Estimated by a model fitted to DFT

{"compound": "gallium(III) nitride", "system": "defect pair of Hf on the Ga site and Mn on the Ga site", "method": "estimated HSE06", "pairing energy for neutral pair from neutral constituents (positive = bound) [eV]": 2.22}
{"compound": "monoclinic HfO2", "space_group": "P21/c", "system": "Hf on O's site next to W on Hf's site", "method": "ML-predicted HSE06", "pairing energy for Hf_O[+] + W_Hf[0] ⇌ (Hf_O-W_Hf)[+] (positive = bound) [eV]": 2.18}